These calculated values have been blurred a little, so none is exact.

Our approximate r2SCAN+rVV10 with HSE06 band edges estimate of the valence offset (film less substrate) for Pnma GdGaO3(100) on F-43m ZnTe(110) (remark: 4f levels left out) is about -3.04 eV.
The binding energy (positive if they attract) (between neutral defects) obtained with approximate DFT-HSE06 for a nearest-neighbor P_{Si}–Ti_{Si} pair in 4H-SiC is about 1.0 eV.
With the approximate DFT-HSE06 functional, the transition level below conduction band (-1/-2) for a nearest-neighbor C_{P}–Cd_{In} pair in zinc blende InP (remark: C_P–Cd_In can rearrange into a lower defect) works out to 0.72 eV.
For LuTaO4 deposited on GaN (remark: a learned potential made the glass), approximate r2SCAN with hybrid band edges gives the hole barrier as 1.1 eV.
With exchange and correlation described by approximate DFT-HSE06, the energy relative to the main interface site (in place of Al, in the interior of AlN) for substitutional Be on the Al or Ga site at the AlN/GaN(0001) heterointerface (2.85 × 10¹⁴ atoms per square centimeter) is 0.02 eV.
The hole barrier from the lower sheet into the upper for 1L-PtTeS/1L-Bi2Te2Se (remark: this method failed a lab check: barrier for holes), according to approximate r2SCAN+rVV10 with HSE06 band edges, is about 0.74 eV.
Entry for a Σ11(113) rhodium grain boundary containing an interstitial hydrogen impurity at site 1: approximate HSE06 (VASP, on a learned potential's structure, coarse mesh) segregation energy per defect = 0.11 eV.
Evaluating the unrelaxed work of separation for NbTi on top of SiO2 (remark: a learned potential made the glass) with approximate DFT-r2SCAN gives about 2.98 J/m².
When vacancy-assisted diffusion of substitutional Cu on Zn sites in ZnTe (F-43m, zinc-blende, -3 charge state) (remark: The guest and the vacancy have formal charges of one sign, so they may repel, and be kept together only by the definition) is treated with approximate DFT-r2SCAN, the migration barrier (in all three dimensions) is 1.50 eV.
Using approximate r2SCAN+rVV10 with HSE06 band edges, we find that the electron barrier from the lower sheet into the upper for 1L-ZrSe2/1L-PdSe2 is -0.71 eV.
If you need the segregation energy (from the interior of Ge) for Sn in place of Ge or Si at the interface of Ge on Si(001) (1.69×10¹⁴ per cm²), approximate DFT-HSE06 gives 0.0 eV.
Based on approximate r2SCAN+rVV10 with HSE06 band edges, the valence offset (film less substrate) for BN (0001) (P63/mmc) covered by SiO2 (01-11) (P3221) is estimated at -1.96 eV.
Our approximate DFT-r2SCAN estimate of the upper bound on the migration barrier (in all three dimensions) for Mn migration by the interstitial mechanism in ZrO2 (P21/c, monoclinic, charge +2, unpaired electrons: 3) (remark: If the spin changes on the way, to 5 unpaired electrons, the barrier in r2SCAN could be as low as 2.84 eV; If the spin changes on the way, to 5 unpaired electrons, the barrier in HSE06 could be as low as 2.46 eV) is 4.11 eV.
For reference, the approximate DFT-r2SCAN segregation energy at the deepest site for Ir in Al at 850 K is about -0.71 eV.
In the approximate DFT-HSE06 description of substitutional Bi on the As or P site at the In0.5Ga0.5As/InP(001) heterointerface (1.43 × 10¹⁴ atoms per square centimeter), the partition energy (inside In0.5Ga0.5As less inside InP) is about -0.3 eV.
Based on approximate DFT-HSE06, the metastable transition level below conduction band (-1/-2) for Ga on Al's site next to interstitial O in alpha-Al2O3 (R-3c) is estimated at about 4.71 eV.
The conduction offset (film less substrate) that approximate r2SCAN+rVV10 with HSE06 band edges assigns to Sb2Se3 (100) (Pnma) covered by ZrOS (110) (P213) is 1.5 eV.
Approximate DFT-HSE06 predicts the metastable transition level below conduction band (+2/+1) for a nearest-neighbor N_{O}–Sn_{In} pair in InGaZnO4 (P2/m, ordered alloy structure) to be about 3.2 eV.
